# Learned estimates of DFT results for real and hypothetical materials (not simulated directly)

Compound	Symmetry	Case	Theory	Remark	Result
Nb3Zn	Pm-3n, #223	-	ML-r²SCAN	without LO-TO splitting	highest-frequency Γ mode without LO–TO splitting 236 cm-1
Li3B3O5(OH)2	Pnma	at 300 K	ML-r²SCAN	-	lattice thermal conductivity without isotope scattering 4 W m-1 K-1
LaTiNi2Bi2	P-4m2	-	ML-r²SCAN	-	formation energy per atom -0.5 eV/atom
Hf3Si2 on CdSe(000-1)	-	-	ML-r2SCAN with HSE06 band edges	this method failed a lab check	E_c − E_F at the interface 0.1 eV